Estimated by a model fitted to DFT

* monoclinic hafnium oxide (space group P21/c), Co-W pair (Co_i–W_Hf): surrogate hybrid DFT (HSE06) (remark: shallow levels aren't counted) charge-state transition level (5+/4+) referenced to the VBM 0.96 eV
* wurtzite gallium nitride (space group P63mc), O-Li pair (O_i–Li_Ga): ML-predicted hybrid DFT (HSE06) (remark: shallow levels aren't counted) charge-state transition level (+/0) referenced to the VBM 0.5 eV
* molybdenite (molybdenum disulfide) (space group P63/mmc), Mn-vacancy pair (Mn_i–V_Mo): ML-hybrid DFT (HSE06) association energy (E_F at midgap, positive if bound) 3.25 eV
* 2H-aluminum nitride, C-Mg pair (C_i–Mg_Al): surrogate hybrid DFT (HSE06) (remark: shallow levels aren't counted) charge-state transition level (2-/3-) referenced to the VBM 4.49 eV
* theta-alumina, Si-In pair (Si_Al–In_Al): ML-estimated hybrid DFT (HSE06) association energy (In_Al (q = 0) + Si_Al (q = -1) → (In_Al-Si_Al) (q = -1), positive if bound) 0.53 eV
* 4H-silicon carbide, F-Al pair (F_i–Al_Si): estimated hybrid DFT (HSE06) association energy (E_F at midgap, positive if bound) -0.22 eV
* β-gallium oxide, H-Mo pair (H_i–Mo_Ga): surrogate hybrid DFT (HSE06) association energy (Mo_Ga (q = +3) + H_i (q = +1) → (Mo_Ga-H_i) (q = +4), positive if bound) -0.99 eV
* rutile germanium dioxide, Y-Sc pair (Y_Ge–Sc_Ge): estimated hybrid DFT (HSE06) (remark: shallow levels aren't counted) charge-state transition level (+/0) referenced to the VBM 0.48 eV
* monoclinic zirconia, P-La pair (P_O–La_Zr): surrogate hybrid DFT (HSE06) (remark: shallow levels aren't counted) charge-state transition level (4+/2+) referenced to the VBM 2.38 eV
* bixbyite indium oxide (space group Ia-3), I-Ca pair (I_O–Ca_In): ML-predicted hybrid DFT (HSE06) association energy (E_F at midgap, positive if bound) 0.72 eV
* MgO (space group Fm-3m), vacancy of Mg next to interstitial Fe: ML-hybrid DFT (HSE06) association energy (V_Mg (q = -2) + Fe_i (q = 0) → (V_Mg-Fe_i) (q = -2), positive if bound) 0.79 eV
* β-silicon nitride, Se-Re pair (Se_N–Re_Si): surrogate hybrid DFT (HSE06) (remark: shallow levels aren't counted) charge-state transition level (3+/2+) referenced to the VBM 0.26 eV
* diamond cubic silicon (space group Fd-3m), Fe-Te pair (Fe_i–Te_Si): surrogate hybrid DFT (HSE06) association energy (Te_Si (q = +2) + Fe_i (q = 0) → (Te_Si-Fe_i) (q = +2), positive if bound) 0.13 eV
* rutile tin dioxide (space group P42/mnm), Cr-Nb pair (Cr_i–Nb_Sn): ML-estimated hybrid DFT (HSE06) association energy (neutral defects, positive if bound) 0.41 eV
* α-quartz SiO2 (space group P3221), interstitial Fe next to interstitial O: ML-estimated hybrid DFT (HSE06) association energy (Fe_i (q = 0) + O_i (q = -1) → (Fe_i-O_i) (q = -1), positive if bound) 2.82 eV
* ceria (CeO2) (space group Fm-3m), F on O's site next to interstitial Li: estimated hybrid DFT (HSE06) association energy (neutral defects, positive if bound) -0.01 eV